According to ML-r2SCAN, LiTl3W2O8 in P63mc has an ε$_{s}$ of 18.7.